Estimates, from a fitted model

# ML-estimated thermal conductivity k [W/(m K)]
CeSbPt, 1.8
Fe₄La₃Sn₄, 2.4
CoNaS₆SmW (P2₁, monoclinic), 1.2
SrCe0.9Y0.1O2.975, 3.1
PrAlS3, 1.4
Li₃AgO₂, 3.4
Cs₀.₃Rb₀.₇S, 0.67
LiBiSe₂, 0.8
Ca2As3Cd2, 1.7
K(ZnSb)₂, 5.3
Rb9Ti2F17, 1.0
Mo₅Si₂.₅P₀.₅, 13
LaCuCO, 3.9
Cu₀.₈Zn₀.₂Er₂S₄, 1.5
GdAsS₃, 1.0
Al₀.₂₉Ga₀.₇₁P, 30
Ge₀.₈Sn₀.₂, 7.9
Sc₁.₉₇Al₀.₀₃O₃, 13
Ca₂.₈₈Fe₀.₀₈₉₁Sr₀.₀₀₀₉Cu₀.₀₃Al₂Si₃O₁₂, 6.9
TlCl₃, 0.77
MnAs₂, 4.8
SnTe₅, 4.7
NaSe2P, 1.5
RbMgBi, 2.6
Ag₂.₃₂Cu₀.₆₈PS₄, 0.35
BaTiN₂, 5.4
NaSrCl₃, 1.2
Sr(HO)2, 8
Tl3AsTe3, 0.37
Sc0.77Yb1.23Si2O7, 4.3
ScAgSe₂, 1.1
SiGeP2, 13